At the ML-r²SCAN level, crystalline Nb3HfC4 on amorphous Al2O3 with 4.5 O/nm² between them (remark: a learned potential made the glass) shows a work of separation W_sep without relaxation of 2.49 J m⁻².